Compound  Space group  System  Theory  Remark  Result
Hg3(BSe3)2  R-3c  at 300 K  ML-r²SCAN+rVV10  -  heat-capacity-weighted anharmonic phonon linewidth as a percentage of frequency 4.53
Ag1 Ru12 Sc4 Si12 Ti3  R-3m  -  ML-r²SCAN  -  interband part of Im ε(ω) at a photon energy of 0.75 eV 26.3
ZnGe2W2O9  Cmcm  -  ML-r²SCAN  -  estimated slope of the minimum direct gap vs. ln(V/V_0) 1.64 eV
Co2 Fe5 O12  P1  -  ML-r²SCAN+U and HSE06  -  optical index n 2.78
chromium(110) on Ti-terminated Mn5Si3-type pentatitanium trisilicide (0001)  -  -  ML-r²SCAN+rVV10  this method failed a lab check  work of adhesion (capped at twice the metal surface energy) 3.13 J/m²
Al4 Tb1 V2  I4/mmm  -  ML-r²SCAN  4f moments left out  magnitude of the spin polarisation of the Fermi-level density of states 0.0 %
Lu4Fe3SiSnIr3  P1  -  ML-r²SCAN  -  Fermi-level density of states 0.468 per eV per atom
Ga4 Ni3 Se2  Fmmm  -  ML-r²SCAN  -  magnitude of the spin polarisation of the Fermi-level density of states 1.9 %